A fitted model's guesses for real and hypothetical materials (not first-principles results).

| compound | symmetry | functional | result |
|---|---|---|---|
| LaO6Tl3 | Ia-3, #206 | ML-HSE06 | predicted minimum direct energy gap 1.34 eV |
| Ge–Al0.125Ga0.875As0.8125P0.1875 heterointerface on a (001) Si0.25Ge0.75 substrate | - | ML-HSE06 + SOC | predicted band gap E_g of Ge 0.73 eV |
| In5Ru4Zn | P4/mmm, #123 | ML-r²SCAN | ħω_p (intraband, unscreened) 4.12 eV |
| BiS5SnSr2 | Cmc21, #36 | ML-r²SCAN | reflectance at the local minimum of the reflection spectrum 21.3 % |